Formula, Symmetry, Method, Mean phonon frequency [1/cm]
NASICON-type RbZr2(AsO4)3, -, ML-r2SCAN, 386
quadruple perovskite Cs4Bi2MnCl12, -, ML-r²SCAN+rVV10, 110
CdSnSbAs, #9, ML-r²SCAN+rVV10, 127
PbGaF5, I4/m, ML-r2SCAN, 251